Hf2InN (P4/ncc) | ML-r2SCAN | room-temperature resistivity: 30.0 μΩ cm
Zr15Be3Tl3C2N14 (I-4m2, #119) | ML-r2SCAN | room-temperature resistivity: 31.9 μΩ cm